{"compound": "Co2Cu2Ni3Au2", "space_group": "P-3m1, no. 164", "method": "ML-r2SCAN", "estimated bandgap energy [eV]": 0.00}
{"compound": "NAuSe4", "space_group": "Ima2, no. 46", "system": "(100) face, from the bulk band edges", "method": "ML-HSE06", "ionization potential (IP) [eV]": 5.80}
{"compound": "Sr2Zr3O8", "space_group": "C2/m", "system": "(100) surface", "method": "ML-r2SCAN", "ionization potential (IP) [eV]": 3.78}
{"compound": "CrPd14Ge", "space_group": "P4/mmm, no. 123", "system": "(210) face", "method": "ML-r2SCAN", "WF [eV]": 4.79}
{"compound": "Ca3Ni6Si2", "space_group": "Im-3m", "method": "ML-r2SCAN", "rigidity modulus [GPa]": 57}
{"compound": "RhSbO4", "space_group": "Cmcm, no. 63", "system": "(112) face", "method": "ML-r2SCAN", "surface energy γ [J/m^2]": 1.27}
{"compound": "tricopper antimonide (Cu3Sb)", "space_group": "I-43d, no. 220", "method": "ML-PBEsol + spin-orbit coupling", "ρ(300 K) [uOhm cm]": 25.9}
{"compound": "CaMg2Bi2", "space_group": "P-3m1, no. 164", "system": "at a temperature of 300 K", "method": "ML-r²SCAN+rVV10", "kL (no isotope scattering) [W/(m·K)]": 5.0}